Machine-learning estimates for real and hypothetical materials

a-Ta88Ca12 (at.%) / ML-r2SCAN+rVV10 (remark: a learned potential made the glass) / material density 13.14 g cm⁻³
monoclinic MgCrF7 [P2_1/c, #14] / ML-HSE06 / estimated energy gap 2.44 eV
hexagonal WSeS [P-6m2, #187], neutral tungsten vacancy, W-rich regime / ML-r2SCAN+rVV10 / formation energy E_f 5.59 eV
amorphous SiO2/HfO2 with an oxide layer of Sr, at 10.9×10¹⁴ cations/cm² / ML-r2SCAN (remark: a learned potential made the glass; this method failed a lab check; the HfO2 is largely crystalline) / threshold voltage shift -1.148 V
melt-quenched amorphous Y2O3–Ga2O3 (63 mol% Y2O3, 37 mol% Ga2O3) / ML-r2SCAN+rVV10 (remark: a learned potential made the glass) / ΔE_form -3.18 eV/atom
triclinic CdIn2Se2S2 [P1, #1], cadmium vacancy, under the most favorable growth conditions for the defect / ML-r2SCAN+rVV10 with HSE06 band edges (remark: further charges may be stable) / formation energy (EF = Eg/2) 1.86 eV
trigonal Ti4Ga6Sn2O21 [P-3m1, #164] / ML-r2SCAN / enthalpy of formation -2.43 eV/atom
trigonal Si3N4 (10-10)/trigonal SrMg2N2 (10-11) interface / ML-r2SCAN+rVV10 with HSE06 band edges / VBO (Si3N4 relative to SrMg2N2) -1.17 eV